Learned estimates of DFT results (not first-principles results)

We ran ML-r²SCAN on Ni₃V₂B₂ (Cmmm) and found that its ρ × λ (worst axis) is 23 ×10⁻¹⁶ Ω m².

When IrFe₃Ti₂ (P6₃/mmc) is calculated with ML-r²SCAN, the ρ × λ (worst axis) is 19 ×10⁻¹⁶ Ω m².

When Pt₄Sr₃ (Immm) is calculated with ML-r²SCAN, the ρ × λ (worst axis) is 60 ×10⁻¹⁶ Ω m².

When Y6FeAg5 (Cmmm) is calculated with ML-r²SCAN, the ρ × λ (worst axis) is 20 ×10⁻¹⁶ Ω m².

We ran ML-r²SCAN on SnPd₃Zr₂ (P-3m1) and found that its ρ × λ (worst axis) is 28 ×10⁻¹⁶ Ω m².

We ran ML-r²SCAN on LiSc2Al12Ru15 (P1) and found that its ρ × λ (worst axis) is 14 ×10⁻¹⁶ Ω m².

When AlIn₄Pd (I4/mcm) is calculated with ML-r²SCAN, the ρ × λ (worst axis) is 24 ×10⁻¹⁶ Ω m².

We ran ML-r²SCAN on Pt₄HfScGe₂ (Amm2) and found that its ρ × λ (worst axis) is 58 ×10⁻¹⁶ Ω m².

When CaTa3Ti2Ga3 (P3m1) is calculated with ML-r²SCAN, the ρ × λ (worst axis) is 44 ×10⁻¹⁶ Ω m².

We ran ML-r2SCAN+U on PtCu₃F₇ (R-3m) and found that its ρ × λ (worst axis) is 169 ×10⁻¹⁶ Ω m².

We ran ML-r2SCAN+rVV10 on Y6PdV2 (P-62m) and found that its ρ × λ (worst axis) is 65 ×10⁻¹⁶ Ω m².

We ran ML-r²SCAN on Au3IrIn3Sn2 (P-62m) and found that its ρ × λ (worst axis) is 19 ×10⁻¹⁶ Ω m².

We ran ML-r²SCAN on Co₂Ba₂CP₂ (P-3m1) and found that its ρ × λ (worst axis) is 84 ×10⁻¹⁶ Ω m².

When Al₃Pd₄ (R-3) is calculated with ML-r²SCAN, the ρ × λ (worst axis) is 13 ×10⁻¹⁶ Ω m².

We ran ML-r2SCAN+rVV10 on Sn₂Y₅Te₂ (Cmce) and found that its ρ × λ (worst axis) is 45 ×10⁻¹⁶ Ω m².

We ran ML-r²SCAN on Ru₉VAl₈La₂₁ (P4/mmm) and found that its ρ × λ (worst axis) is 53 ×10⁻¹⁶ Ω m².

We ran ML-r²SCAN on BiIn₃Ti₁₂ (Pmmm) and found that its ρ × λ (worst axis) is 28 ×10⁻¹⁶ Ω m².

We ran ML-r²SCAN on ScB2 (Cmmm) and found that its ρ × λ (worst axis) is 15 ×10⁻¹⁶ Ω m².

When Ta₉ZrY₂ (P4/mmm) is calculated with ML-r²SCAN, the ρ × λ (worst axis) is 14 ×10⁻¹⁶ Ω m².

We ran ML-r²SCAN on Pt4Ag3Au (R-3m) and found that its ρ × λ (worst axis) is 17 ×10⁻¹⁶ Ω m².

We ran ML-r²SCAN on SnAu₅As (P4/mmm) and found that its ρ × λ (worst axis) is 16 ×10⁻¹⁶ Ω m².

When Ru₅CrTa₂B₂ (P4/mbm) is calculated with ML-r²SCAN, the ρ × λ (worst axis) is 74 ×10⁻¹⁶ Ω m².

We ran ML-r²SCAN on Au₃Tl₂Zr₃La₆Sr₆ (Cmm2) and found that its ρ × λ (worst axis) is 91 ×10⁻¹⁶ Ω m².

We ran ML-r²SCAN on AlNi₄Pt (C2/m) and found that its ρ × λ (worst axis) is 11 ×10⁻¹⁶ Ω m².